Surrogate-model predictions

* TmAu(110) grown on PtAl(110): surrogate r2SCAN+rVV10 work of separation 3.2 J/m²
* P6/mmm YCu5(0001) on R-3m Sb(0001): surrogate r2SCAN+rVV10 work of separation 1.43 J/m²
* Fm-3m Cu(100) on Pm-3m LaMg(100): surrogate r2SCAN+rVV10 work of separation 2.3 J/m²
* Nb3Sn(111) grown on HoMg(100): surrogate r2SCAN+rVV10 work of separation 2.91 J/m²
* SrCaGe(100) grown on AlF3(10-11): surrogate r2SCAN+rVV10 work of separation 0.98 J/m²
* HfC(100) grown on Zr(10-11): surrogate r2SCAN+rVV10 work of separation 3.23 J/m²
* Ag2GeO3(011) grown on MgF2(100): surrogate r2SCAN+rVV10 work of separation 0.79 J/m²
* CaO2(001) grown on K2PtS2(001): surrogate r2SCAN+rVV10 work of separation 0.45 J/m²
* TmAu(110) grown on AlF3(10-14): surrogate r2SCAN+rVV10 (remark: this method failed a lab check: work of separation) work of separation 1.45 J/m²
* YB2(10-10) grown on ZrGe2(021): surrogate r2SCAN+rVV10 work of separation 3.45 J/m²
* LaMg2(111) grown on LaMg3(111): surrogate r2SCAN+rVV10 work of separation 1.77 J/m²
* Al(110) grown on NiB(010): surrogate r2SCAN+rVV10 work of separation 2.73 J/m²
* ScNiBi(100) grown on PbCl2(100): surrogate r2SCAN+rVV10 work of separation 0.99 J/m²
* Cd(10-10) grown on BeO(10-10): surrogate r2SCAN+rVV10 (remark: this method failed a lab check: work of separation) work of separation 0.53 J/m²
* LaZn(110) grown on Nb3Te4(10-10): surrogate r2SCAN+rVV10 work of separation 1.7 J/m²
* Pd3Sn(111) grown on WC(10-11): surrogate r2SCAN+rVV10 work of separation 3.45 J/m²
* C2/m Hf2Te(001) on I4/mmm TiAl3(001): surrogate r2SCAN+rVV10 work of separation 2.05 J/m²
* AlN(10-10) grown on Cu2CdSiS4(010): surrogate r2SCAN+rVV10 work of separation 0.85 J/m²
* Fd-3m YNi2(110) on Pm-3m Ni3Si(110): surrogate r2SCAN+rVV10 work of separation 5.01 J/m²
* Fd-3m YRh2(111) on Fd-3m SrPd2(111): surrogate r2SCAN+rVV10 work of separation 3.36 J/m²
* P63/mmc NiAs(10-10) on P-31c Ti3O(0001): surrogate r2SCAN+rVV10 work of separation 3.72 J/m²
* YGe(010) grown on Nb2GaC(0001): surrogate r2SCAN+rVV10 work of separation 3.65 J/m²
* R-3c LaCuO3(11-20) on P63/mcm Hf5Ge3(10-10): surrogate r2SCAN+rVV10 work of separation 6.35 J/m²
* Cs(100) grown on In(001): surrogate r2SCAN+rVV10 work of separation 0.8 J/m²
* K(111) grown on Ru(0001): surrogate r2SCAN+rVV10 work of separation 1.3 J/m²
* LaRu2(100) grown on Zr5Te4(110): surrogate r2SCAN+rVV10 work of separation 1.88 J/m²
* Pd(111)–baryte-structured BaSO4(100) interface: surrogate r2SCAN+rVV10 (remark: this method failed a lab check: a work of adhesion's change between two substrates) work of separation 0.59 J/m²
* Ba3SnO(100) grown on CoSi2(110): surrogate r2SCAN+rVV10 work of separation 2.03 J/m²
* YGe3(021) grown on Ag(110): surrogate r2SCAN+rVV10 work of separation 1.75 J/m²
* Cu(111) grown on ScN(100): surrogate r2SCAN+rVV10 (remark: this method failed a lab check: work of separation) work of separation 1.59 J/m²
* InGaN2(100) [wurtzite (11-20)] grown on ilmenite-type CaSnO3(01-12): surrogate r2SCAN+rVV10 work of separation 2.45 J/m²
* LuMg(100) grown on CoGe2(110): surrogate r2SCAN+rVV10 work of separation 3.72 J/m²